COSc₂ in Pna2₁ by ML-r2SCAN → highest phonon frequency 704 cm-1
CaF₆O₂V₂ in P1 by ML-r2SCAN+U → highest phonon frequency 973 cm-1
Cl₆Hg₃ILi₃Te in C2 by ML-r2SCAN → highest phonon frequency 373 cm-1
TiNb2SbTe6 in Fmm2 by ML-r2SCAN → highest phonon frequency 259 cm-1
Au₄CdK₂O₄ in Ibam by ML-r2SCAN → highest phonon frequency 634 cm-1
As₂NiO₁₀Te₂ in P1̄ by ML-r2SCAN+U → highest phonon frequency 858 cm-1
Ag₆Cl₂NO₉PS₂ in P4̄3m by ML-r2SCAN → highest phonon frequency 1191 cm-1
Al₂FeSn₂ in C2/m by ML-r2SCAN → highest phonon frequency 339 cm-1